Estimates for ideal, clean interfaces

formula, theory, remark, W_sep [J/m2]
P6/mmm LaCu2(10-11) on I4/mmm Mn2Au(103), ML-predicted r²SCAN+rVV10, -, 2.3
bcc Nb(110) grown on rhombohedral GaF3(01-12), ML-predicted r²SCAN+rVV10, this method failed a lab check: work of separation, 2.03
cubic ScPt(110) grown on rhombohedral Al2O3(0001), ML-predicted r²SCAN+rVV10, this method failed a lab check: work of separation, 1.93
Cmcm Ca3VN3(100) on P4/mbm RbAlF4(001), ML-predicted r²SCAN+rVV10, -, 0.4
cubic PtP2(100) grown on cubic BaSnO3(100), ML-predicted r²SCAN+rVV10, -, 2.28
I4/mmm TiH2(101) on Pnma BaCO3(001), ML-predicted r²SCAN+rVV10, this method failed a lab check: work of separation, 0.39
rhombohedral As(0001) grown on hexagonal GaN(0001)B, ML-predicted r²SCAN+rVV10, this method failed a lab check: work of separation, 0.84
D8m V5Si3(100) grown on cubic ScAuSn(110), ML-predicted r²SCAN+rVV10, this method failed a lab check: work of separation, 3.05
TiSi2(010) (Cmcm) grown on rhombohedral Ni3Se2(01-12), ML-predicted r²SCAN+rVV10, -, 2.3
rhombohedral KErS2(10-14) grown on cubic CsPbBr3(100), ML-predicted r²SCAN+rVV10, -, 0.63
SiO2(100) (I-42d) grown on cubic Y2Ti2O7(110), ML-predicted r²SCAN+rVV10, -, 1.87
K(110)/CoSi2(110) (fluorite type) stack, ML-predicted r²SCAN+rVV10, "this method has passed no lab check, and failed one on pairs that react", 1.28
tetragonal HfO2(001) grown on tetragonal SrHCl(001), ML-predicted r²SCAN+rVV10, -, 0.31
B2 HoRh(110) grown on cubic SrPd2(111), ML-predicted r²SCAN+rVV10, -, 2.14
cubic Co2MnGa(110) grown on hexagonal PdTe(10-11), ML-predicted r²SCAN+rVV10, -, 2.33
cubic MgAg(100) grown on bcc Mo(110), ML-predicted r²SCAN+rVV10, -, 2.75
rhombohedral NaRhO2(10-14) grown on tetragonal K2HgO2(001), ML-predicted r²SCAN+rVV10, -, 0.35
Fm-3m Pd(110) on I4/mmm Ca4P2O(101), ML-predicted r²SCAN+rVV10, this method failed a lab check: work of separation, 2.65
P4/mmm NbIr(110) on Fm-3m TiN(100), ML-predicted r²SCAN+rVV10, -, 2.96
cubic ZrRu(100) grown on NaCl-type ThGe(100), ML-predicted r²SCAN+rVV10, -, 3.77
cubic ErSb(100) grown on cubic ZrN(100), ML-predicted r²SCAN+rVV10, -, 1.34
α-Th(110) grown on tetragonal BaTiO3(110), ML-predicted r²SCAN+rVV10, this method failed a lab check: work of separation, 2.24
cubic RhSi(111) grown on rhombohedral Sb(0001), ML-predicted r²SCAN+rVV10, -, 1.72
L12 ScRh3(100) grown on cubic Xe(100), ML-predicted r²SCAN+rVV10, this method failed a lab check: work of separation, 0.31